Output of a DFT surrogate for materials that may not exist (not first-principles results).

- amorphous Hf63Na37 oxide: ML-r2SCAN with HSE06's shift (remark: a learned potential made the glass; this method failed a lab check) predicted optical band gap E_g from the Tauc plot 5.45 eV